Calculated results with some random noise added

approximate HSE06 gives a carbon–vacancy defect pair (CO–VO) in polar orthorhombic HfO₂ (space group Pca2₁, orthorhombic) a (−4/−2) level relative to the valence band maximum of 5.99 eV.
approximate HSE06 gives a magnesium–titanium defect pair (MgAl–TiAl) in alpha-Al₂O₃ a (0/+1) level relative to the valence band maximum of 0.2 eV.